Every entry in this file is a machine-learned estimate of what the listed functional would return, not a calculated or measured result. Some random noise has been added.

The predicted capture energy (drop in energy on adding one neutral interstitial to the neutral cluster) for an extra sodium atom between lattice sites held at a vacancy whose nearest neighbours include one Mg in diamond cubic Si, using surrogate HSE, is 1.9 eV.
Checked the surrogate HSE binding energy of the complex for neutral defects (positive = bound) for the F(As)-N(i) complex in zinc blende gallium arsenide (F-43m, #216) and got about 2.9 eV.
In the case of a Bi–Sc defect pair (Bi_Ge–Sc_i) in zinc-blende SiGe (F-43m, ordered alloy structure), the association energy (positive if bound) for neutral defects from surrogate HSE is 0.57 eV.
The surrogate HSE prediction for the binding energy (positive if they attract) (between neutral defects) of Mn on B's site next to interstitial Fe in h-BN (P63/mmc) is 2.44 eV.
Next is F on Ge's site next to In on Si's site in zinc-blende SiGe (F-43m, an ordered alloy), where surrogate HSE puts the association energy for neutral pair from neutral constituents (positive = bound) at 2.2 eV.
As for niobium(110)/ζ-Fe2N-structured dimolybdenum carbide (111) with 5.1e14 carbon atoms per square centimetre between film and substrate (remark: this method has passed no lab check, and failed one on pairs that react), the relaxed work of adhesion with surrogate r2SCAN+rVV10 comes out at 4.41 J/m^2.
Question: For the lithium–silver complex (Li_Si–Ag_i) in silicon-I, what is the binding energy (positive if they attract) (between neutral defects) in surrogate HSE? Answer: 3.55 eV.
For the binding energy of the complex (neutral defects, energy released on pairing) for a substitutional P impurity at the Hf site adjacent to a W interstitial in hafnon (hafnium silicate), the surrogate HSE value is about 4.44 eV.
At the surrogate HSE level, the complex binding energy (positive means attraction) for neutral defects for a bismuth–nitrogen defect pair (Bi_O–N_O) in alpha-quartz O2Si is 2.15 eV.
For a system consisting of Cu replacing N neighboring Re replacing N in sinoite (disilicon dinitride oxide), the surrogate HSE binding energy Eb for neutral defects (positive means attraction) is 1.4 eV.
The surrogate r²SCAN number for the dopant segregation energy of an interstitial carbon atom at an interface site in the Ca5Ge3/silicon(001) stack (remark: an idealized interface) is -3.2 eV.
When the Ga3AlV cluster in diamond-cubic Ge (Fd-3m) (remark: all defects neutral) is treated with surrogate HSE, the total binding energy is about 2.0 eV.
According to surrogate HSE, the pairing energy (> 0 is attractive) for neutral defects for the Pt–Sn complex (Pt_i–Sn_Si) in zinc-blende SiGe (F-43m, no. 216, alloy in an ordered configuration) equals 0.6 eV.
Our surrogate HSE estimate of the binding energy (neutral pair from neutral constituents, isolated defects minus complex) for the Sb_Si-Sc_Si associate in silicon is 1.8 eV.
Using surrogate r²SCAN, we find that the segregation energy for phosphorus at a site normally held by Si at the silicon(001) face beneath a layer of platinum (fcc) (remark: an idealized interface) is about -1.40 eV.
This section concerns a Si dopant on an As site adjacent to a W dopant on an Al site in zincblende AlAs (F-43m, cubic), whose binding energy of the complex (neutral pair from neutral constituents, > 0 is attractive) in surrogate HSE is 0.4 eV.
